compound & space group & system & method & remark & result \\
\hline
LaU2FeCo2O12 & R3 & - & ML-r²SCAN+U and HSE06 & - & static dielectric constant ε$_{0}$ 21.1 \\
Os6TaGe & F-43m & - & ML-DFT (r2SCAN) & - & estimated energy band gap 0.00 eV \\
YTaLaO$_{x}$ glass (Y:Ta:La = 41:38:21) & - & - & ML-r²SCAN+rVV10 & a learned potential made the glass & mass density ρ$_{m}$ 6.76 g/cm^3 \\
MgCdTe2 & I-42d & Au on Cd's site, in the growth that favours it most & ML-r²SCAN+rVV10 with HSE06 band edges & further charges may be stable & E$_{form}$ (E$_{F}$ at midgap) 0.72 eV \\